{"compound": "Ba2Zn5In5", "space_group": "C2/m, #12", "method": "ML-r2SCAN meta-GGA", "electron-phonon resistivity at 300 K [μΩ·cm]": 38}
{"compound": "TiFe7", "space_group": "Imm2", "method": "ML-r2SCAN meta-GGA", "electron-phonon resistivity at 300 K [μΩ·cm]": 23}
{"compound": "dinickel silicide", "space_group": "Pnma, #62", "method": "ML-r2SCAN meta-GGA", "electron-phonon resistivity at 300 K [μΩ·cm]": 17}
{"compound": "La2ZrVC2Se", "space_group": "P4/mmm", "method": "ML-r2SCAN meta-GGA", "electron-phonon resistivity at 300 K [μΩ·cm]": 62}
{"compound": "ThOs2", "space_group": "P63/mmc, #194", "method": "ML-PBEsol+SOC", "electron-phonon resistivity at 300 K [μΩ·cm]": 112}
{"compound": "Ni3Au", "space_group": "Pm-3m", "method": "ML-r2SCAN meta-GGA", "electron-phonon resistivity at 300 K [μΩ·cm]": 4.3}
{"compound": "La2Co2Si", "space_group": "C2/c", "method": "ML-DFT (PBEsol)", "electron-phonon resistivity at 300 K [μΩ·cm]": 154}
{"compound": "Nb3CrCo2Sb3Rh12", "space_group": "P-3m1, #164", "method": "ML-r2SCAN meta-GGA", "electron-phonon resistivity at 300 K [μΩ·cm]": 60}
{"compound": "MgAl20Cu6Ni3", "space_group": "P4/mmm, #123", "method": "ML-r2SCAN meta-GGA", "electron-phonon resistivity at 300 K [μΩ·cm]": 8}
{"compound": "CaPt10Zn2", "space_group": "Fmmm, #69", "method": "ML-r2SCAN meta-GGA", "electron-phonon resistivity at 300 K [μΩ·cm]": 29}
{"compound": "Mn3Si", "space_group": "Pm-3n", "method": "ML-r2SCAN meta-GGA", "electron-phonon resistivity at 300 K [μΩ·cm]": 72}
{"compound": "Pt5Sn", "space_group": "C2/m, #12", "method": "ML-r2SCAN meta-GGA", "electron-phonon resistivity at 300 K [μΩ·cm]": 25}
{"compound": "Ca2Mg5Ag2O7", "space_group": "P63/mmc, #194", "method": "ML-DFT (PBEsol)", "electron-phonon resistivity at 300 K [μΩ·cm]": 16}
{"compound": "TaU3", "space_group": "Fm-3m, #225", "method": "ML-r2SCAN meta-GGA", "electron-phonon resistivity at 300 K [μΩ·cm]": 22}
{"compound": "ZrBe2Al3Ga6", "space_group": "P63/mmc, #194", "method": "ML-r2SCAN meta-GGA", "electron-phonon resistivity at 300 K [μΩ·cm]": 17}
{"compound": "Hf3O2", "space_group": "I4/mmm, #139", "method": "ML-r2SCAN meta-GGA", "electron-phonon resistivity at 300 K [μΩ·cm]": 28}
{"compound": "Nb4PtCN2", "space_group": "P63/mmc, #194", "method": "ML-DFT (PBEsol)", "electron-phonon resistivity at 300 K [μΩ·cm]": 45}
{"compound": "Mg3Zr3Al4N7", "space_group": "P-4, #81", "method": "ML-r2SCAN meta-GGA", "electron-phonon resistivity at 300 K [μΩ·cm]": 35}
{"compound": "Al4N3F", "space_group": "Pm-3m, #221", "method": "ML-DFT (PBEsol)", "electron-phonon resistivity at 300 K [μΩ·cm]": 15}
{"compound": "Ni2IrTe6", "space_group": "C2/m, #12", "method": "ML-r2SCAN meta-GGA", "electron-phonon resistivity at 300 K [μΩ·cm]": 41}
{"compound": "TiNbCo", "space_group": "Cmcm, #63", "method": "ML-PBEsol+SOC", "electron-phonon resistivity at 300 K [μΩ·cm]": 32}
{"compound": "zinc monoarsenide", "space_group": "P-1, #2", "method": "ML-DFT (PBEsol)", "electron-phonon resistivity at 300 K [μΩ·cm]": 57}
{"compound": "NaNdAu4", "space_group": "P63/mmc", "method": "ML-PBEsol+SOC", "electron-phonon resistivity at 300 K [μΩ·cm]": 29}
{"compound": "Mg2PdPt2", "space_group": "Immm", "method": "ML-PBEsol+SOC", "electron-phonon resistivity at 300 K [μΩ·cm]": 10}